Surrogate-model predictions

Cmcm CaAg(001) on Pmn21 Cu2ZnSiS4(010) was studied in ML-r2SCAN+rVV10 (remark: this method failed a lab check: work of separation), where its ideal work of separation (W_sep) equals 1.1 J/m².
Pnma NaMgF3(001) on F-43m ScNiSb(110) was studied in ML-r2SCAN+rVV10, where its ideal work of separation (W_sep) equals 0.6 J/m².
Within ML-r2SCAN+rVV10, ErMg(100) [Pm3̄m]/NaF(100) [Fm3̄m] (remark: this method failed a lab check: work of separation) is found to have an ideal work of separation (W_sep) of 0.5 J/m².
CoSi(110) [P2₁3]/FeRh(110) [Pm3̄m] was studied in ML-r2SCAN+rVV10, where its ideal work of separation (W_sep) equals 3.8 J/m².